formula & symmetry & functional & E$_{f}$ [eV per atom] \\
\hline
intermetallic Sr$_{2}$Ag$_{3}$CuZn$_{4}$ & No. 115 & ML-DFT-r2SCAN & -0.17 \\
C26H27NO4 & P1 & ML-r2SCAN+rVV10 & -0.15 \\